Calculated results with some random noise added

approximate HSE06 predicts that F on O's site next to F on O's site in alpha-Al2O3 (space group R-3c) has an E_b for neutral defects (isolated defects minus complex) of 2.34 eV.

approximate HSE06 gives B on C's site next to interstitial C in 4H-SiC (space group P63mc) (remark: B_C–C_i(+1) has rearranged away from the named sites) a (−1/+1) thermodynamic transition level above the valence band edge of 2.99 eV.